Estimates from a network trained on simulations for possibly hypothetical materials:

compound  space group  method  modulus of elasticity in shear [GPa]
Ta-Cu-Ga-Mg compound TaCu6Ga4Mg2  Immm  ML-r2SCAN  63
Ge3Cr2O8  Cmce  ML-r2SCAN  87
RhNi2Au  I4/mmm  ML-r2SCAN  70
Sc14Cr2Fe14Si15C7  C2/m  ML-r2SCAN  97